Surrogate-model predictions

Compound	Symmetry	System	Functional	Remark	Result
monoclinic HfO2	P21/c	complex of C replacing a Hf atom and F on the O site	ML-estimated HSE06	shallow levels aren't counted	-3/-5 thermodynamic level (from VBM) 5.27 eV
SiO2	P3221	Se on interstitial sites in the 0 charge state, α-quartz	estimated r2SCAN	-	migration barrier 0.67 eV
SiGe	F-43m	+2 state of the interstitial Cr atom, ordered zinc-blende	ML-predicted r2SCAN	-	migration barrier 0.79 eV
germanium	-	nearest-neighbour pair of a single F interstitial and an interstitial Li atom	surrogate HSE06	-	complex binding energy, F_i(-1) + Li_i(+1) → F_i–Li_i(0) 0.55 eV